Properties predicted by machine learning for possibly hypothetical materials

1. PtW in contact with hafnium silicate: ML-r²SCAN (remark: a learned potential made the glass) unrelaxed work of separation 1.15 J/m²